{"compound": "MgBr2", "space_group": "P-3m1", "method": "ML-r2SCAN+U+rVV10 and HSE06", "frequency ω of the strongest infrared-active mode [1/cm]": 233}
{"compound": "Mn4TeS3", "space_group": "P21/c", "method": "ML-r2SCAN+rVV10 and r2SCAN", "frequency ω of the strongest infrared-active mode [1/cm]": 266}